Surrogate-model predictions

crystal & theory & remark & work of separation [J/m²] \\
\hline
V₃Si(110)/TaIr₃(100) & surrogate r2SCAN+rVV10 & - & 5.84 \\
Ni(111) bonded to ScPO₄(100) & surrogate r2SCAN+rVV10 & this method failed a lab check: a work of adhesion's change between two substrates & 0.85 \\
MnAl(001)/ferroelectric orthorhombic ZrO₂(110) & surrogate r2SCAN+rVV10 & this method failed a lab check: work of separation & 1.91 \\
F-43m GaP(111)B on F-43m ZnSe(111)A & surrogate r2SCAN+rVV10 & - & 1.91 \\
In(110)/HgCdTe₂(001) [zincblende (100)] & surrogate r2SCAN+rVV10 & this method failed a lab check: work of separation & 0.46 \\
Ca(111) bonded to IrO₂(101) & surrogate r2SCAN+rVV10 & this method has passed no lab check, and failed one on pairs that react & 3.94 \\
P4/mmm TiAl(101) on P6/mmm ScB2(0001) & surrogate r2SCAN+rVV10 & - & 5.61 \\
fcc Co(100)/SmRh(100) & surrogate r2SCAN+rVV10 & - & 3.84 \\
GeS(100)/cubic CdSe(110) & surrogate r2SCAN+rVV10 & - & 0.31 \\
Os(0001)/Te₂SO₇(110) & surrogate r2SCAN+rVV10 & this method failed a lab check: work of separation & 1.38 \\
Ta₃Al₂C(100)/AlF₃(011̄2) & surrogate r2SCAN+rVV10 & this method failed a lab check: work of separation & 1.09 \\
Pbam Ca2SnO4(101) on P213 RuGe(110) & surrogate r2SCAN+rVV10 & - & 1.03 \\